Surrogate-model predictions

Within ML-predicted r2SCAN+rVV10, P-421c Pd4S(110) on Pnma PtSi(011) is found to have a work of separation of 3.7 J/m².
Within ML-predicted r2SCAN+rVV10, a NbAu2(10-10) [P6/mmm]/CaO(100) [Fm-3m] junction (remark: this method failed a lab check: work of separation) is found to have a work of separation of 1.4 J/m².
a Ni(111) [Fm-3m]/RbHoS2(10-11) [R-3m] junction was studied in ML-predicted r2SCAN+rVV10 (remark: this method failed a lab check: work of separation), where its work of separation equals 1.1 J/m².
Within ML-predicted r2SCAN+rVV10, Pnma HfSi(110) on Pm-3m TiRu(110) is found to have a work of separation of 3.7 J/m².